Properties predicted by machine learning for possibly hypothetical materials.

amorphous SiO2/HfO2 with an oxide layer of 50% Pr and 50% W | ML-r2SCAN meta-GGA (remark: a learned potential made the glass; this method failed a lab check; the HfO2 is largely crystalline) | ΔVt -0.383 V
KNbO3/AgSbO3 on BaGeO3(001) | an ML model of a dielectric-dependent hybrid + spin-orbit coupling (remark: this method failed a lab check) | Ec(second layer) - Ec(first layer) -1.35 eV
Ni2InSn in P21/m, #11 | ML-r²SCAN+rVV10 | rigidity modulus 48.9 GPa
Y2Hf6Al2Si5Rh4 in P-62m, #189 | ML-r2SCAN meta-GGA | ωp 2.71 eV
Ba4CaLa4Zn6Pd5 in Pm, #6 | ML-r2SCAN meta-GGA | predicted bandgap 0.00 eV
Cu6SiPtS8(201) surface in P-4m2, #115 | ML-r2SCAN meta-GGA | surface energy γ 0.52 J m-2
Na2CdSnTe4 in I-42m, #121 | ML-HSE06 hybrid DFT | predicted bandgap 1.18 eV
La3CoIn(0001) surface in R-3c, #167 | ML-RPBE | surface energy γ 0.61 J m-2
Ag, isolated Hf impurity | ML-r2SCAN meta-GGA | dissolution energy from the elemental solute 0.55 eV
HgCdTeS(111) surface in P-1, #2 | ML-r²SCAN+rVV10 | surface energy γ 0.33 J m-2
Ir in Pm-3n, dilute La solute | ML-r2SCAN meta-GGA | dissolution energy from the elemental solute 1.92 eV
CoSi(100)/Ta2B(211) | ML-r²SCAN+rVV10 (remark: this method failed a lab check) | work per unit area to separate the interface into two free surfaces 4.47 J m-2
Y2GeWO8(102) surface in I-4, #82 | ML-r²SCAN+rVV10 | ionisation energy 6.70 eV
As2H(11-2) surface in C2/m, #12 | ML-r²SCAN+rVV10 | ionisation energy 5.05 eV
BaAgHgGeS4 in C2 | ML-r²SCAN and r²SCAN+rVV10 | high-frequency dielectric constant ε∞ 6.31
BaTiO3 in C2221, F on O's site, in the growth that favours it most | ML-r²SCAN with HSE06 band edges (remark: further charges may be stable) | defect formation energy E^f for a mid-gap Fermi level -1.73 eV
Ir0.125Sn0.875/Hg0.375Mg0.625S0.8125Te0.1875 on AlAs0.75P0.25(001) | ML-HSE06 + spin-orbit coupling (remark: this method failed a lab check) | Ev(first layer) - Ev(second layer) 1.52 eV
Sr5Si2N6(012) surface in P212121, #19 | ML-r2SCAN meta-GGA | surface energy γ 1.02 J m-2
Ta11VCa12 in R32, #155 | ML-r2SCAN meta-GGA | bulk modulus B 39.5 GPa
non-crystalline (La2O3)0.266(SiO2)0.456(PbO)0.278 | ML-r²SCAN with HSE06's shift (remark: a learned potential made the glass; this method failed a lab check) | predicted Tauc band gap 4.00 eV
amorphous Si59Zn41 oxide | ML-r²SCAN+rVV10 (remark: a learned potential made the glass) | mass density 3.25 g/cm3
a-Mg0.6La0.4O1.2 deposited on MoSe2 monolayer | ML-r²SCAN with hybrid band edges (remark: a learned potential made the glass; this method failed a lab check) | ΔEc (insulator relative to the semiconductor) 3.13 eV
La2Zn2Sn3 in Cmcm, #63 | ML-r2SCAN meta-GGA | enthalpy of formation -0.61 eV/atom
Rb2GeF4 in Cmcm, #63 | ML-r2SCAN meta-GGA | electron effective mass m* 0.94 mₑ
AlAsSb (93.75% Sb)/InAsSb (18.75% Sb) heterostructure grown on In0.625Al0.375As(001) | ML-HSE06 + spin-orbit coupling (remark: this method failed a lab check) | Ec(second layer) - Ec(first layer) -1.10 eV
CdSGa in C2/m | ML-HSE06+D3 | predicted bandgap 0.37 eV
Y3SiSe2(01-12) surface in R-3m, #166 | ML-RPBE | Ead of N using RPBE -0.74 eV
MgBeS2 in Pmc21, #26, beryllium-on-sulfur antisite (Be_S) | ML-DD-RSH-CAM (remark: further charges may be stable) | transition level ε(+1/0) measured from the VBM 3.56 eV
non-crystalline (SiO2)0.883(La2O3)0.117 | ML-HSE06 hybrid DFT (remark: a learned potential made the glass) | predicted band gap including tail states 5.84 eV
Na2MgSiTe3S in Cm, #8, sodium monovacancy (V_Na) | ML-HSE06 hybrid DFT (remark: further charges may be stable) | transition level ε(0/-1) measured from the VBM 0.29 eV
BaTi7Ga7AgSn8 in P3m1, #156 | ML-r2SCAN meta-GGA | rigidity modulus 43.7 GPa
non-crystalline Si10As20Sb15Se55 (at.%) | ML-r²SCAN+D3 (remark: a learned potential made the glass) | predicted electronic gap not counting tail states 1.76 eV